Estimated by a model fitted to DFT

According to estimated r2SCAN+rVV10, NbAu₂(112̄0) on WC(101̄0) has an interface separation energy of 3.9 J/m^2.
According to estimated r2SCAN+rVV10, CuAl(112̄) on TiRu(110) has an interface separation energy of 3.9 J/m^2.
At the estimated r2SCAN+rVV10 level, VFeSb(110) on RbLaO₂(101̄4) shows an interface separation energy of 0.9 J/m^2.
According to estimated r2SCAN+rVV10, Pnma Nb2C(011) on Fm-3m NiSi2(110) has an interface separation energy of 2.6 J/m^2.
At the estimated r2SCAN+rVV10 level, Ag(001) bonded to LaOBr(001) (remark: this method failed a lab check: a work of adhesion's change between two substrates) shows a work of interfacial separation per unit area of 0.4 J/m^2.
According to estimated r2SCAN+rVV10, Ca₂SnO₄(101) on MnF₂(100) has an interface separation energy of 1 J/m^2.
According to estimated r2SCAN+rVV10, Bi(0001) on Sr₃Ti₂O₇(001) (remark: this method failed a lab check: work of separation) has an interface separation energy of 0.4 J/m^2.
At the estimated r2SCAN+rVV10 level, V₃B₄(112) on ScTe(101̄0) shows an interface separation energy of 1.4 J/m^2.
At the estimated r2SCAN+rVV10 level, PtTe(0001) on AgInS₂(101) (remark: this method failed a lab check: work of separation) shows an interface separation energy of 0.4 J/m^2.
According to estimated r2SCAN+rVV10, MgPd(110) on FeNi(001) has an interface separation energy of 2.8 J/m^2.
According to estimated r2SCAN+rVV10, Pb(100) on RuSb₂(110) (remark: this method failed a lab check: work of separation) has an interface separation energy of 1.1 J/m^2.
According to estimated r2SCAN+rVV10, Fm-3m Ni(100) on P21/m Pt6Si5(001) has an interface separation energy of 4.6 J/m^2.
At the estimated r2SCAN+rVV10 level, fcc Co(111) on NbSe₂(0001) shows an interface separation energy of 1.7 J/m^2.
At the estimated r2SCAN+rVV10 level, cubic SrZrO₃(100) on InAs(100) shows an interface separation energy of 1.2 J/m^2.
At the estimated r2SCAN+rVV10 level, ZrTe₅(010) on Nb(111) shows an interface separation energy of 2.2 J/m^2.
According to estimated r2SCAN+rVV10, Ir₃Si(001) on ScS(100) has an interface separation energy of 3.2 J/m^2.
According to estimated r2SCAN+rVV10, TiN(100) on Mg₂SiO₄(100) (remark: this method failed a lab check: work of separation) has an interface separation energy of 1.2 J/m^2.
At the estimated r2SCAN+rVV10 level, V₂AlC(0001) on cubic SrZrO₃(100) (remark: this method failed a lab check: work of separation) shows an interface separation energy of 2 J/m^2.
According to estimated r2SCAN+rVV10, Ba(110) bonded to CoSi(110) (remark: this method has passed no lab check, and failed one on pairs that react) has a work of interfacial separation per unit area of 2.2 J/m^2.
According to estimated r2SCAN+rVV10, MoN(101̄0) on Ca(100) has an interface separation energy of 2.3 J/m^2.
At the estimated r2SCAN+rVV10 level, Rh(001) bonded to Nb₂C(011̄2) (remark: this method has passed no lab check, and failed one on pairs that react) shows a work of interfacial separation per unit area of 4.7 J/m^2.
According to estimated r2SCAN+rVV10, Zn₂V₂O₇(110) on LaNbO₄(221̄) has an interface separation energy of 1.6 J/m^2.
At the estimated r2SCAN+rVV10 level, Ti₈C₅(0001) on BaI₂(001) (remark: this method failed a lab check: work of separation) shows an interface separation energy of 1.1 J/m^2.
According to estimated r2SCAN+rVV10, TiAl(101) bonded to MgTiO₃(0001) (remark: this method failed a lab check: a work of adhesion's change between two substrates) has a work of interfacial separation per unit area of 1.7 J/m^2.
According to estimated r2SCAN+rVV10, NbPd₃(001) on LiF(100) (remark: this method failed a lab check: work of separation) has an interface separation energy of 0.9 J/m^2.
At the estimated r2SCAN+rVV10 level, YGa₂(101̄1) on Ti₅Te₄(100) shows an interface separation energy of 0.7 J/m^2.
At the estimated r2SCAN+rVV10 level, Zr₃O(0001) on Co₂MnSi(110) shows an interface separation energy of 4.2 J/m^2.
According to estimated r2SCAN+rVV10, Pm-3m YPt3(110) on P4mm BaTiO3(100) (remark: this method failed a lab check: work of separation) has an interface separation energy of 1.9 J/m^2.
According to estimated r2SCAN+rVV10, Fm-3m LaTe(100) on P63mc BeO(10-10) (remark: this method failed a lab check: work of separation) has an interface separation energy of 0.9 J/m^2.
According to estimated r2SCAN+rVV10, Y₅Ge₃(0001) on LiGa(111) has an interface separation energy of 1.7 J/m^2.
According to estimated r2SCAN+rVV10, BaSnO₃(110) on CoAl₂O₄(110) has an interface separation energy of 3.1 J/m^2.
At the estimated r2SCAN+rVV10 level, CuAl(001) on Ti₃InN(110) shows an interface separation energy of 3.8 J/m^2.